{"compound": "Li2SiH2", "space_group": "Immm", "method": "ML-r²SCAN", "elastic constant (C13) [GPa]": 11}
{"compound": "Mo19O30", "space_group": "P1, #1", "method": "ML-r2SCAN+U", "elastic constant (C13) [GPa]": 145}
{"compound": "LaZr2Si2Pt15", "space_group": "Imm2, #44", "method": "ML-r²SCAN", "elastic constant (C13) [GPa]": 167}
{"compound": "C4H16In2N2Br7Sb2", "space_group": "C2/c, #15", "method": "ML-r2SCAN+rVV10", "elastic constant (C13) [GPa]": 12}